Surrogate-model predictions

According to ML-r²SCAN+rVV10, antiperovskite Ti₃AlC(100) deposited on L12 trinickel silicide (110) has a W_sep of 4.61 J m⁻².
According to ML-r²SCAN+rVV10, hexagonal aluminum diboride (0001) deposited on rhombohedral RbHoO₂(0001) (remark: this method failed a lab check: work of separation) has a W_sep of 0.49 J m⁻².
At the ML-r²SCAN+rVV10 level, copper(111) bonded to C54-structured titanium disilicide (001) (remark: this method has passed no lab check, and failed one on pairs that react) shows a W_sep of 3.1 J m⁻².
According to ML-r²SCAN+rVV10, cubic Laves phase YRh₂(110) deposited on cubic indium phosphide (110) (remark: this method failed a lab check: work of separation) has a W_sep of 2.7 J m⁻².